Machine-learning estimates, not calculations

With ML-predicted r2SCAN+rVV10, we obtain for a film of Sr3SiO (100) (Pnma) on Sr2SnS4 (100) (Ama2) a work of separation per unit area of 1.37 J/m².

Calculations on a film of Mo3Si (111) (Pm-3n) on YSi2 (11-20) (P6/mmm) with ML-predicted r2SCAN+rVV10 yield a work of separation per unit area of 3.7 J/m².

With ML-predicted r2SCAN+rVV10, we obtain for a film of Cu3Sn (100) (Pmmn) on MnPt (110) (P4/mmm) a work of separation per unit area of 2.92 J/m².

Calculations on a film of GaN (111)A (F-43m) on MgO2H2 (0001) (P-3m1) with ML-predicted r2SCAN+rVV10 yield a work of separation per unit area of 0.51 J/m².

With ML-predicted r2SCAN+rVV10, we obtain for a film of Cd (10-10) (P6_3/mmc) on Ta2C (01-11) (P-3m1) a work of separation per unit area of 2.44 J/m².

Calculations on P63/mmc Ho(0001) on Pm-3m Sc3InN(111) with ML-predicted r2SCAN+rVV10 yield a work of separation per unit area of 2.78 J/m².

With ML-predicted r2SCAN+rVV10, we obtain for Pm-3m Ni3Si(110) on I4/mmm Mn2Au(001) a work of separation per unit area of 4.41 J/m².

Calculations on Pnma SrZrO3(010) on Fd-3m ZnGa2O4(100) with ML-predicted r2SCAN+rVV10 yield a work of separation per unit area of 2.02 J/m².

With ML-predicted r2SCAN+rVV10, we obtain for a film of NbPd3 (001) (I4/mmm) on PtCoO2 (0001) (R-3m) a work of separation per unit area of 6.53 J/m².

Calculations on a film of Ag2F (01-11) (P-3m1) on K2UO4 (001) (I4/mmm) with ML-predicted r2SCAN+rVV10 (remark: this method failed a lab check: work of separation) yield a work of separation per unit area of 0.48 J/m².

With ML-predicted r2SCAN+rVV10, we obtain for the Fe (110)/Na2O (110) interface (remark: this method failed a lab check: a work of adhesion's change between two substrates) an interface separation energy of 1.43 J/m².

With ML-predicted r2SCAN+rVV10, we obtain for a film of NiS (11-20) (R3m) on LaRh2 (111) (Fd-3m) a work of separation per unit area of 2.51 J/m².

Calculations on a film of Pb (100) (Fm-3m) on NaMgAs (001) (P4/nmm) with ML-predicted r2SCAN+rVV10 (remark: this method failed a lab check: work of separation) yield a work of separation per unit area of 0.45 J/m².

With ML-predicted r2SCAN+rVV10, we obtain for the Pt (111)/LiAlO2 (100) interface (remark: this method failed a lab check: a work of adhesion's change between two substrates) an interface separation energy of 0.65 J/m².

Calculations on a film of SrMg (100) (Pm-3m) on MoP (10-11) (P-6m2) with ML-predicted r2SCAN+rVV10 yield a work of separation per unit area of 2.58 J/m².

Calculations on a film of BaSe3 (001) (P-42_1m) on CdP2 (100) (Pna2_1) with ML-predicted r2SCAN+rVV10 yield a work of separation per unit area of 0.56 J/m².

With ML-predicted r2SCAN+rVV10, we obtain for a film of Pt2Si (112) (I4/mmm) on RbLaO2 (10-14) (R-3m) (remark: this method failed a lab check: work of separation) a work of separation per unit area of 1.08 J/m².

With ML-predicted r2SCAN+rVV10, we obtain for a film of TiSi2 (010) (Fddd) on CuAu (110) (P4/mmm) a work of separation per unit area of 2.74 J/m².

With ML-predicted r2SCAN+rVV10, we obtain for I4/mcm Nb5Si3(100) on Fm-3m RbBr(100) (remark: this method failed a lab check: work of separation) a work of separation per unit area of 0.65 J/m².

Calculations on a film of Pd3S (001) (Cmcm) on LaMg2 (100) (Fd-3m) with ML-predicted r2SCAN+rVV10 yield a work of separation per unit area of 3.51 J/m².

Calculations on a film of Ni3Si (100) (Pm-3m) on NbIr3 (100) (Pm-3m) with ML-predicted r2SCAN+rVV10 yield a work of separation per unit area of 5.52 J/m².

Calculations on a film of AgYTe2 (001) (P-42_1m) on NaI (100) (Fm-3m) with ML-predicted r2SCAN+rVV10 yield a work of separation per unit area of 0.25 J/m².

Calculations on a film of RbDyS2 (10-14) (R-3m) on Ag2GeO3 (011) (P2_12_12_1) with ML-predicted r2SCAN+rVV10 yield a work of separation per unit area of 1.24 J/m².

With ML-predicted r2SCAN+rVV10, we obtain for a film of Al5C3N (0001) (P6_3/mmc) on CaMg2As2 (0001) (P-3m1) a work of separation per unit area of 0.65 J/m².

Calculations on I4/mcm CsN3(100) on P63mc ZnS(0001)A [4H polytype] with ML-predicted r2SCAN+rVV10 yield a work of separation per unit area of 0.31 J/m².

With ML-predicted r2SCAN+rVV10, we obtain for Fm-3m Co(100) on P213 CoSi(110) a work of separation per unit area of 3.9 J/m².

With ML-predicted r2SCAN+rVV10, we obtain for a film of Ni (110) (Fm-3m) on K (111) (Im-3m) a work of separation per unit area of 1.18 J/m².

With ML-predicted r2SCAN+rVV10, we obtain for a film of Al (111) (Fm-3m) on BaBiO3 (001) (C2/m) (remark: this method failed a lab check: work of separation) a work of separation per unit area of 1.51 J/m².

With ML-predicted r2SCAN+rVV10, we obtain for I-42d MgGeP2(100) on Pmc21 InGaN2(100) [wurtzite (11-20)] a work of separation per unit area of 1.61 J/m².

With ML-predicted r2SCAN+rVV10, we obtain for Pt(111) on VC(001) (rock salt structure) (remark: this method has passed no lab check, and failed one on pairs that react) an interface separation energy of 3.09 J/m².

With ML-predicted r2SCAN+rVV10, we obtain for a film of Ag (100) (Fm-3m) on Li3NbO4 (100) (I-43m) (remark: this method failed a lab check: work of separation) a work of separation per unit area of 0.77 J/m².

With ML-predicted r2SCAN+rVV10, we obtain for the Ce (111)/anatase-structured TiO2 (001) interface (remark: this method failed a lab check: a work of adhesion's change between two substrates) an interface separation energy of 2.38 J/m².